Crystal & Space group & Case & Theory & Result \\
\hline
Fe4CoMn5 & P4/m & - & ML-r2SCAN meta-GGA & shear modulus G 75 GPa \\
Rb2BaNp2S7(101) surface & #139 & from the bulk band edges & ML-HSE06 hybrid DFT & IP 5.23 eV \\